Surrogate-model predictions

bcc W(100) deposited on Cr3C2(101) / ML-estimated r²SCAN+rVV10 / work of separation 5.54 J/m²
W(110)/NbB(111) (CrB type) stack / ML-estimated r²SCAN+rVV10 (remark: this method has passed no lab check, and failed one on pairs that react) / work of separation 5.25 J/m²
NbAs2(20-1) deposited on CaZn2P2(0001) / ML-estimated r²SCAN+rVV10 (remark: this method failed a lab check: work of separation) / work of separation 0.96 J/m²
Y3Ge5(011) deposited on Pd(100) / ML-estimated r²SCAN+rVV10 / work of separation 3.8 J/m²
LuMg(110) deposited on MgPd(100) / ML-estimated r²SCAN+rVV10 / work of separation 3.97 J/m²
Ni3Sn4(001) deposited on AgGaSe2(101) / ML-estimated r²SCAN+rVV10 (remark: this method failed a lab check: work of separation) / work of separation 1 J/m²
NdHg(110) deposited on bcc W(110) / ML-estimated r²SCAN+rVV10 / work of separation 2.99 J/m²
Pm-3m NbO(100) on Fd-3m PrMg2(110) / ML-estimated r²SCAN+rVV10 / work of separation 2.47 J/m²
VN(100) deposited on Cu2ZnGeSe4(001) / ML-estimated r²SCAN+rVV10 (remark: this method failed a lab check: work of separation) / work of separation 0.86 J/m²
Ti6Ge5(010) deposited on LiBr(100) / ML-estimated r²SCAN+rVV10 (remark: this method failed a lab check: work of separation) / work of separation 0.52 J/m²
Co2FeGa(111) deposited on KNdS2(0001) / ML-estimated r²SCAN+rVV10 (remark: this method failed a lab check: work of separation) / work of separation 0.55 J/m²
NiSi(011) deposited on MgV2O6(001) / ML-estimated r²SCAN+rVV10 (remark: this method failed a lab check: work of separation) / work of separation 1.09 J/m²